Q: What does ML-r2SCAN meta-GGA give for the (101̄1) facet of rhombohedral B₂KNbO₆ (space group #148)?
A: The E_surf is 0.61 J/m^2.

Q: What does ML-r2SCAN meta-GGA give for rhombohedral GaGeMg₈N₂ (space group #148)?
A: The formation energy is -0.41 eV atom⁻¹.

Q: What does ML-r2SCAN meta-GGA give for monoclinic C₄Hf₂NTiZr₂ (space group #12)?
A: The Drude plasma frequency is 4.74 eV.

Task: estimate the ML-r²SCAN+rVV10 result for orthorhombic Br₅CsSr₂ (space group #71).
Answer: average electron effective mass 0.46 m_0

Q: What does ML-r²SCAN+rVV10 give for the (11-20) surface of Ga4Sn3HgSb6Te4 (space group R3m)?
A: The ionization potential is 4.81 eV.

Q: What does ML-r²SCAN+rVV10 with HSE06 band edges give for NbSe₂/ML MoSi₂N₄ (remark: this method failed a lab check)?
A: The electron Schottky barrier is 1.90 eV.

Q: What does ML-r2SCAN meta-GGA give for monoclinic Al₅Sn₈Yb₇ (space group #12)?
A: The formation energy is -0.58 eV atom⁻¹.

Task: estimate the ML-r²SCAN with hybrid band edges result for ML MoTe₂ covered by amorphous Sr₀.₈Ga₀.₂O₁.₁ (remark: a learned potential made the glass; this method failed a lab check).
Answer: conduction band offset (CBO, barrier for electrons) 2.49 eV

Q: What does ML-r2SCAN meta-GGA give for orthorhombic P₆RhSc₂ (space group #55)?
A: The shear modulus G is 74 GPa.

Q: What does ML-r2SCAN meta-GGA give for the (303̄1) facet of hexagonal Pt₅Pu (space group #191)?
A: The E_surf is 1.76 J/m^2.

Task: estimate the ML-r²SCAN+rVV10 with HSE06 band edges result for hexagonal TaB₂(0001) on tetragonal PrOI(001) (remark: this method failed a lab check; 4f levels left out).
Answer: electron Schottky barrier 1.50 eV

Task: estimate the ML-r²SCAN+rVV10 result for hexagonal Zr₅Ge₃(101̄0) on antifluorite Mg₂Si(111) (remark: this method failed a lab check).
Answer: work of separation (WoS) 1.97 J/m^2

Q: What does ML-r²SCAN+rVV10 give for hexagonal Ba₄Ta₂O₉(0001) on trigonal AlPO₄(101̄0), fit 2 (remark: this method failed a lab check)?
A: The work of separation (WoS) is 0.62 J/m^2.

Task: estimate the ML-r²SCAN with HSE06's shift result for Y₀.₅₄Al₀.₄₆O₀.₇₅N₀.₅ glass (remark: a learned potential made the glass; this method failed a lab check).
Answer: estimated optical band gap (Tauc) 3.75 eV

Task: estimate the ML-r²SCAN+rVV10 result for TiTeSe in bilayer form (remark: this method failed a lab check).
Answer: reversible work of separation per unit interface area 0.331 J/m^2

Q: What does ML-r2SCAN meta-GGA give for orthorhombic La₅O₇Se₆V₃ (space group #59)?
A: The bulk modulus is 93 GPa.

Task: estimate the ML-r²SCAN+rVV10 result for amorphous Ta67Hf19Y14 oxide (remark: a learned potential made the glass).
Answer: mass density ρm 7.76 g cm⁻³

Q: What does ML-r²SCAN+rVV10 give for monoclinic S₃₂Te₄Ti₃₃Zr₂ (space group #8)?
A: The Drude plasma frequency is 1.41 eV.

Task: estimate the ML-r2SCAN meta-GGA result for the (110) facet of monoclinic AlAu₃Mg₁₈NiZn₅ (space group #5).
Answer: E_surf 0.87 J/m^2

Q: What does ML-r2SCAN meta-GGA give for orthorhombic SnSr₂ (space group #62) (T = 300 K)?
A: The isotopically pure κph is 1.05 W/(m K).

Q: What does ML-r²SCAN with HSE06 band edges give for a ZrAl₃ contact on ZnO(101̄0) (remark: this method failed a lab check)?
A: The electron Schottky barrier is -0.35 eV.

Q: What does ML-HSE06 hybrid DFT give for orthorhombic Ga₂GeIn₂MgSe₈ (space group #72)?
A: The estimated Eg is 0.81 eV.

Q: What does ML-r²SCAN+rVV10 with HSE06 band edges give for zircon-type TaBO₄(100) on top of orthorhombic Gd₃NbO₇(111) (remark: 4f levels left out)?
A: The VBO (film − the substrate) is -0.59 eV.

Task: estimate the ML-r2SCAN meta-GGA result for a MoN contact on ZnSe(001).
Answer: energy per unit interface area -2.19 J/m^2